Estimates, from a fitted model

Columns: ML-estimated thermal conductivity [W/(m K)]; ML-estimated bulk modulus [GPa]; ML-estimated highest optical mode frequency [cm^-1]; ML-estimated melting point [kelvin]; ML-estimated volume per atom [Å³]
Mg0.28Tm0.001Mo1.719O4, 5.3 180 823 1600 11.3
Ag0.78Cu0.22I, 0.292 25.8 137 731 33
Zr1.12Ir0.245Pt0.735Sb0.9, 4.33 148 238 1939 21
BeAl1.99Cr0.01O4, 31.2 246 894 2232 8.1
SmOSbSe2, 1.46 62 413 1320 23
RbEuSe2, 1.65 36.5 167 1422 31
BaIn2GeS6, 0.82 38.2 414 1267 25
GeSnSe3 (P-31m, no. 162), 1.34 23.1 311 880 27
HfC0.72Co0.24, 20.8 212 605 2929 13.6
LiSc0.7Ho0.3F4, 3.94 74 536 1075 11.6
CsSeF5, 0.64 11.2 613 468 19.1
GaBiSe3, 0.75 33.4 262 982 27
InSiS3, 1.61 36.0 611 1085 22
GaBi2Pd, 15.1 71 173 649 24
Ba3InSb3, 0.77 30.1 164 1351 38
TiZn3In6H6N9F7, 2.35 83 1975 1121 12.0
HO2Sb, 2.35 26.8 1964 680 13.6
KBBrCl3, 0.77 9.9 758 410 28
AgTm(WO4)2, 1.79 122 923 1414 12.7